These calculated values have been blurred a little, so none is exact

According to approximate HSE06, F on O's site next to Sr on Hf's site in HfO2 (Pca21) has a binding energy with pair and constituents neutral of 4.42 eV.